Source of all values: a machine-learned model estimating the named method's output, not calculations or measurements. Some random noise has been added.

For reference, the surrogate HSE06 pair dissociation energy (energy needed to split the neutral pair into isolated neutral defects) for interstitial Zr as a nearest neighbour of the Pd_Ge substitutional defect in Ge is 2.40 eV.
We report the surrogate HSE06 defect-pair binding energy for a pair of adjacent defects in SiGe comprising the Ga_Si substitutional defect and a single S atom replacing Ge (remark: all defects neutral) as 2.04 eV.
Here the attachment energy (one extra neutral interstitial joining a neutral cluster, positive if bound) for Si containing an interstitial F atom attached to a dopant-vacancy complex of composition Sn3V is given by surrogate HSE06 as 2.6 eV.
Checked the surrogate HSE06 defect-defect binding energy for the Be-on-Ge substitution adjacent to one S atom in an interstitial position in SiGe (F-43m) (remark: all defects neutral) and got about 1.3 eV.
For the nearest-neighbour configuration of Bi at a site normally held by Si and Ge on a host lattice site in Si, surrogate HSE06 gives the pair binding strength (energy by which the neutral pair lies below its separate neutral constituents) as 0.2 eV.
Applied to one Au atom in an interstitial position held at a vacancy with one Sb on neighbouring lattice sites in Si (Fd-3m), surrogate HSE06 gives the sequential binding energy (energy with which the preformed neutral cluster holds one further neutral interstitial) as 5.2 eV.
The entry for a vacancy with one Al and three B on neighbouring lattice sites in germanium records the surrogate HSE06 total binding energy (fully separated minus clustered, neutral charge states throughout) as about 0.33 eV.
Method: surrogate HSE06; property: neutral binding energy (referenced to the two isolated neutral defects, positive if pairing is favoured); structure: Li at an interstitial site directly beside C at an interstitial site in Ge; value: 0.6 eV.
Turning to interstitial Pt bound to the B3V complex in Si, the surrogate HSE06 neutral-interstitial binding energy amounts to 4.5 eV.
Evaluating the full dissociation energy (cost of separating the cluster into a vacancy and individual dopants, all neutral) for a vacancy whose nearest neighbours include two Ga and one Se in silicon with surrogate HSE06 gives about 5.6 eV.
